1. amorphous Al44Zr29P16Sr11 oxide: ML-r²SCAN+rVV10 (remark: a learned potential made the glass) formation energy per atom (E<sub>form</sub>) -3.3 eV per atom
2. non-crystalline zirconium hafnium phosphorus aluminum oxide (Zr<sub>0.37</sub>Hf<sub>0.27</sub>P<sub>0.18</sub>Al<sub>0.18</sub>O<sub>2</sub>): ML-r²SCAN+rVV10 (remark: a learned potential made the glass) formation energy per atom (E<sub>form</sub>) -3.4 eV per atom
3. amorphous As17Sb27Se56: ML-r²SCAN+rVV10 (remark: a learned potential made the glass) formation energy per atom (E<sub>form</sub>) -0.1 eV per atom
4. non-crystalline Si-N-O (43 at.% N and 9 at.% O, balance Si, mass density 2.504 g cm⁻³): ML-r²SCAN+rVV10 (remark: a learned potential made the glass) formation energy per atom (E<sub>form</sub>) -1.1 eV per atom
5. non-crystalline silicon bismuth lanthanum lithium oxide (Si<sub>0.5</sub>Bi<sub>0.25</sub>La<sub>0.14</sub>Li<sub>0.11</sub>O<sub>1.64</sub>): ML-r²SCAN+rVV10 (remark: a learned potential made the glass) formation energy per atom (E<sub>form</sub>) -2.7 eV per atom
6. non-crystalline zinc indium zirconium titanium oxide (Zn<sub>0.31</sub>In<sub>0.31</sub>Zr<sub>0.27</sub>Ti<sub>0.11</sub>O<sub>1.535</sub>): ML-r²SCAN+rVV10 (remark: a learned potential made the glass) formation energy per atom (E<sub>form</sub>) -2.5 eV per atom
7. non-crystalline La<sub>32</sub>Al<sub>5.2</sub>Si<sub>2.8</sub>O<sub>57</sub>N<sub>3</sub>: ML-r²SCAN+rVV10 (remark: a learned potential made the glass) formation energy per atom (E<sub>form</sub>) -3.5 eV per atom
8. non-crystalline S-Ge-P-Sb (32 at.% Ge, 8 at.% P and 6 at.% Sb, balance S): ML-r²SCAN+rVV10 (remark: a learned potential made the glass) formation energy per atom (E<sub>form</sub>) -0.2 eV per atom